{"compound": "Sr₂ZnN₂(110) [I4/mmm]/Ba₃As₂O₈(0001) [R3̄m] heterojunction", "method": "ML-r²SCAN+rVV10 with HSE06 band edges", "valence-band edge of the film above that of the substrate [eV]": 3.7}
{"compound": "P4/nmm BaZrN2(001) on P4/nmm LaOBr(001)", "method": "ML-r²SCAN+rVV10 with HSE06 band edges", "valence-band edge of the film above that of the substrate [eV]": 4.1}
{"compound": "YNiSb(110) [F4̄3m]/LaAlO₃(110) [Pm3̄m] heterojunction", "method": "ML-r²SCAN+rVV10 with HSE06 band edges", "valence-band edge of the film above that of the substrate [eV]": 3.9}
{"compound": "FeS₂(100) [Pa3̄]/Dy₂O₂Te(101) [I4/mmm] heterojunction", "method": "ML-r²SCAN+rVV10 with HSE06 band edges", "remark": "4f levels left out", "valence-band edge of the film above that of the substrate [eV]": -1.9}
{"compound": "I-4m2 KGa3(110) on F-43m InP(111)A, fit 2", "method": "ML-r²SCAN+rVV10 with HSE06 band edges", "valence-band edge of the film above that of the substrate [eV]": 0.9}
{"compound": "Cc Cu2GeSe3(010) on R-3m GeSb2Te4(0001)", "method": "ML-r²SCAN+rVV10 with HSE06 band edges", "valence-band edge of the film above that of the substrate [eV]": -0.3}
{"compound": "MgSe(100) [Fm3̄m]/AlInP₂(112) [P4̄m2] [zincblende (110)] heterojunction", "method": "ML-r²SCAN+rVV10 with HSE06 band edges", "valence-band edge of the film above that of the substrate [eV]": -0.7}
{"compound": "Pnma LaInO3(100) on P6222 CrSi2(10-10)", "method": "ML-r²SCAN+rVV10 with HSE06 band edges", "valence-band edge of the film above that of the substrate [eV]": -3.1}
{"compound": "CdS(101̄0) [P6₃mc]/ScNiSb(110) [F4̄3m] heterojunction", "method": "ML-r²SCAN+rVV10 with HSE06 band edges", "valence-band edge of the film above that of the substrate [eV]": -2.0}
{"compound": "HgF₂(111) [Fm3̄m]/BaZrO₃(100) [Pm3̄m] heterojunction", "method": "ML-r²SCAN+rVV10 with HSE06 band edges", "valence-band edge of the film above that of the substrate [eV]": -1.3}
{"compound": "BaF₂(111) [Fm3̄m]/CaUO₄(011̄2) [R3̄m] heterojunction", "method": "ML-r²SCAN+rVV10 with HSE06 band edges", "valence-band edge of the film above that of the substrate [eV]": -2.5}
{"compound": "CsF(100) [Fm3̄m]/SiO₂(001) [I4̄2d] heterojunction", "method": "ML-r²SCAN+rVV10 with HSE06 band edges", "valence-band edge of the film above that of the substrate [eV]": 2.5}